Within ML-HSE06 + SOC, the In0.0625Al0.4375Ga0.5P/GaP heterojunction, pseudomorphic on GaAs(001) (remark: this method failed a lab check) is found to have a conduction band offset Ec(GaP) − Ec(In0.0625Al0.4375Ga0.5P) of 0.1 eV.

Within ML-r²SCAN+rVV10 with HSE06 band edges, an orthorhombic NiSi (001) contact on monoclinic Ga4GeO8 (20-1) (remark: this method failed a lab check) is found to have a barrier height ΦBn of 0.1 eV.

Within ML-r²SCAN+U, HfV2O5 (P2_1/c, no. 14) (at T = 300 K) is found to have a lattice thermal conductivity without isotope scattering of 7 W/(m K).

A neutral N vacancy in NiIr7N16 (P1) (N-rich) was studied in ML-DFT-r2SCAN, where its defect formation energy equals 0.1 eV.

GaSbSe (Pbam, no. 55) (at T = 300 K) was studied in ML-r²SCAN+rVV10, where its lattice thermal conductivity without isotope scattering equals 6 W/(m K).

the (001) Co5SiB2 surface (I4/mcm, no. 140) was studied in ML-RPBE, where its RPBE ΔE_ads(*C) equals 1.6 eV.

Within ML-r²SCAN+rVV10 with HSE06 band edges, a cubic CoSi2 (111) contact on cubic Cs2SnCl6 (100) (remark: this method failed a lab check) is found to have a barrier height ΦBn of 2.0 eV.

BaOs2Ge2 (I4/mmm, no. 139) was studied in ML-DFT-r2SCAN, where its bulk modulus B0 equals 80 GPa.

a-Ge29Sb19Se52 was studied in ML-DFT-HSE06 (remark: a learned potential made the glass), where its predicted band gap excluding tail states equals 1.8 eV.

Within ML-DFT-r2SCAN, As (P63/mmc) is found to have a mean linear CTE at 300 K of 11 10⁻⁶/K.

Within ML-DFT (LDA), SrZn3Pd2 (Cmmm, no. 65) is found to have a predicted energy gap of 0.0 eV.

Pt(001) on MgO(001) (rock salt structure) was studied in ML-r²SCAN+rVV10 with HSE06 band edges, where its barrier height ΦBn equals 4.2 eV.

Within ML-r²SCAN+rVV10, BaTiSe3 (Pnma, no. 62) (at T = 300 K) is found to have a lattice thermal conductivity without isotope scattering of 1.3 W/(m K).

the (10-12) AlAsO4 surface (P6_222, no. 180) (from the bulk band edges) was studied in ML-DFT-r2SCAN, where its ionization potential equals 8.9 eV.

the (210) Ni5Au3 surface (Cmmm, no. 65) was studied in ML-RPBE, where its RPBE ΔE_ads(*O) equals 0.5 eV.

Hf3Zr3Sc3Al8 (P-1) was studied in ML-DFT-r2SCAN, where its E_f equals -0.4 eV/atom.